A fitted model's guesses for materials that may not exist

compound & symmetry & theory & remark & result \\
\hline
Tl(0001) coating on CaZrO3(001) & - & ML-r²SCAN+rVV10 & this method failed a lab check & work of separation 0.55 J/m² \\
amorphous Sb25As10Se65 & - & ML-HSE06 & a learned potential made the glass & estimated gap without tail states 1.67 eV \\
rhombohedral FrRb8Br & R3m & ML-r2SCAN & - & phonon-limited resistivity at 300 K 12.0 μΩ cm \\
TaPd2 on a GaSb(001) substrate & - & ML-r²SCAN with HSE06 band edges & this method failed a lab check & electron barrier 0.41 eV \\